Machine-learning estimates, not calculations

{"formula": "monoclinic ZrO2", "sg": "P21/c", "case": "As_Zr substitution paired with silicon in place of one zirconium atom", "xc": "estimated HSE06", "remark": "shallow levels aren't counted", "CBM-referenced depth of ε(+2/+1) [eV]": 4.58}
{"formula": "silicon", "case": "nearest-neighbour pair of Pt substituting for Si and an extra Ni atom between lattice sites", "xc": "ML-predicted HSE06", "remark": "shallow levels aren't counted", "CBM-referenced depth of ε(0/-1) [eV]": 0.32}
{"formula": "rutile GeO2", "case": "Hf occupying one Ge site and As on the Ge sublattice side by side", "xc": "ML-HSE06", "remark": "shallow levels aren't counted", "transition level below conduction band (+1/-1) [eV]": 0.25}
{"formula": "α-Al2O3", "case": "complex of a B_Al substitution and iron in place of one aluminum atom", "xc": "surrogate HSE06", "remark": "shallow levels aren't counted", "ε(-2/-3) measured down from the conduction band edge [eV]": 0.5}